## IrPt3Mg4 [I4/mmm]
ML-DFT-r2SCAN results
free-carrier plasma frequency: 6.12 eV